# ML estimates for known or invented materials

Q: What does ML-r²SCAN give for Ru2Os3IrB9 (space group P-62m)?
A: The cell volume per atom is 9.6 Å^3/atom.

Q: What does ML-r²SCAN give for Ga2Te2Se (space group R-3m)?
A: The cell volume per atom is 29 Å^3/atom.

Task: estimate the ML-r²SCAN result for MnCoPdSn (space group F-43m).
Answer: cell volume per atom 15 Å^3/atom

Q: What does ML-optB86b-vdW give for BiSnTe3 (space group P-31m)?
A: The cell volume per atom is 36 Å^3/atom.

Q: What does ML-r²SCAN+U give for BaYVF6 (space group Cccm)?
A: The cell volume per atom is 16 Å^3/atom.

Task: estimate the ML-r²SCAN result for Ta4Mn (space group R-3m).
Answer: cell volume per atom 17 Å^3/atom

Q: What does ML-r²SCAN give for TaAu (space group P6_3/mmc)?
A: The cell volume per atom is 17 Å^3/atom.

Q: What does ML-r²SCAN give for Y2OSeF2 (space group P6_3/m)?
A: The cell volume per atom is 16 Å^3/atom.

Q: What does ML-r²SCAN+rVV10 give for Pt2WO7 (space group P1)?
A: The cell volume per atom is 11 Å^3/atom.

Task: estimate the ML-r²SCAN+U result for Cu3V2O6 (space group C2/m).
Answer: cell volume per atom 12 Å^3/atom

Task: estimate the ML-r²SCAN result for Ir14ZrSb (space group Amm2).
Answer: cell volume per atom 15 Å^3/atom

Task: estimate the ML-r²SCAN+rVV10 result for AuGaICl3 (space group P1).
Answer: cell volume per atom 30 Å^3/atom